Crystal & Space group & Method & Bulk resistivity times mean free path along the axis where the product is largest [×10⁻¹⁶ Ω m²] \\
\hline
TiSb5Al2 & #71 & ML-r2SCAN & 62 \\